Learned estimates of DFT results (not first-principles results).

Calculations on the Ta-La-Pd compound TaLa4Pd [Pmmm] with ML-r2SCAN yield an interband ε2 at 0.5 eV of 82.

With ML-r2SCAN, we obtain for Y15Zr14VCo3Cu3 [F-43m] a Fermi-level density of states of 0.97 per eV per atom.